Surrogate-model predictions

1. Pm-3n Nb3Sn(110) on I-42m V3S(110): ML-estimated r2SCAN+rVV10 work of separation 4.12 J/m²
2. Mo2N(001)/Rb2O(100) stack: ML-estimated r2SCAN+rVV10 (remark: this method failed a lab check: work of separation) work of separation 0.43 J/m²
3. Fm-3m TbAs(100) on F-43m AlP(110): ML-estimated r2SCAN+rVV10 (remark: this method failed a lab check: work of separation) work of separation 0.75 J/m²
4. HoTl(111)/ZrB2(10-11) stack: ML-estimated r2SCAN+rVV10 work of separation 2.57 J/m²
5. tetragonal MoO2(100)/Pd7Se2(001) stack: ML-estimated r2SCAN+rVV10 work of separation 0.85 J/m²
6. Pm-3n Nb3Sn(100) on P6/mmm ZrB2(0001): ML-estimated r2SCAN+rVV10 work of separation 4.77 J/m²
7. CoSi2(111)/hexagonal ZnS(10-10) [4H polytype] stack: ML-estimated r2SCAN+rVV10 (remark: this method failed a lab check: work of separation) work of separation 1.13 J/m²
8. I41/amd WB(001) on P63/mmc Ti3SiC2(10-12): ML-estimated r2SCAN+rVV10 work of separation 4.2 J/m²